Estimates, from a fitted model

# ML-estimated fundamental band gap [electronvolts]
Zn0.69Hg0.31Se, 1.30
Ba1 O7 Si3, 7.25
PrMn3ZnP3O9, 3.67
TaCuSb0.1N1.9 (R-3m, rhombohedral), 1.48
Ge1 Nd1 Rb1 S4 (Pnma, orthorhombic), 3.17
Ba2Gd0.05Sm0.95InSe5, 2.24
Cr2 Na1 P1 S10, 1.44
LaGdS3, 2.14
As3 O9 Rb1 Zn1, 4.48
Pb1 S3 V1, 0.71
Bi2 Te7 Zr2, 0.20
P2 Rb1 S6 Sb1, 2.85
Cs2 Ni1 O6 S2, 3.95
Ho(TlSe)3, 1.16
BiOBr0.9I0.1, 2.29
Br1 F1 Mg1, 7.29
Ba(CdN)2, 0.96
Hg3 In2 K3 S10 Sb1, 2.42
SnTe0.05Se0.95, 0.79
Al4 Ca1 O8 Sr1 (Imm2, orthorhombic), 6.70
K2 Pt1 Si2, 0.77
Rb0.21Cs0.79PbI3, 1.88
Cd1 Li1 P1 S4, 3.31
Ba4 Br2 Cr1 N4, 1.42